amorphous ZrO₂–TiO₂–SiO₂–P₂O₅ (66.7 mol% ZrO₂, 18.2 mol% TiO₂, 14.1 mol% SiO₂, 1 mol% P₂O₅) by ML-r2SCAN+rVV10 (remark: a learned potential made the glass) => elastic modulus 122 GPa
amorphous Mg₀.₅₃Sc₀.₂₉Sr₀.₀₉Y₀.₀₉O₀.₉₄N₀.₁₇ by ML-r2SCAN (remark: a learned potential made the glass) => formation energy -2.74 eV atom⁻¹
hexagonal ReCo₃ (P6₃/mmc), Co diffusing interstitially, path: the easiest by ML-r2SCAN on a learned potential's paths => migration energy 0.59 eV
tetragonal SrGa₄ (112)/trigonal Te (101̄0) by ML-r2SCAN+rVV10 (remark: this method failed a lab check) => work of separation per unit area 0.95 J/m^2